Estimates, from a fitted model

For each compound: ML-estimated energy gap [eV]; ML-estimated tensile modulus [GPa]
NiS0.25Se0.75 = 0.06, 100
FeCs2S8 = 1.6, 20
SrLi2Te4Ge = 1.2, 30
Na4.75K0.25NbO5 = 3.9, 74
Li3As0.7P0.3 = 1.8, 78
Al3H18BrN6Cl10 = 5.7, 19
K0.1Cs1.9SrBi2P4O15 = 3.7, 69
MgZnSnSe4 = 2.0, 47